Machine-learning estimates, not calculations

crystal & method & remark & work of separation (WoS) [J m⁻²] \\
\hline
V$_{6}$Si$_{5}$(010) on a LaNi$_{2}$(100) substrate & ML-estimated r²SCAN+rVV10 & - & 3.26 \\
P-1 Te3SeO8(001) on R-3m RbDyS2(10-11) & ML-estimated r²SCAN+rVV10 & - & 0.4 \\
CaAg(010) on a Cu$_{3}$Sn(100) substrate & ML-estimated r²SCAN+rVV10 & - & 1.68 \\
TmAu(111) on a cubic ZnS(111)A substrate & ML-estimated r²SCAN+rVV10 & this method failed a lab check: work of separation & 1.85 \\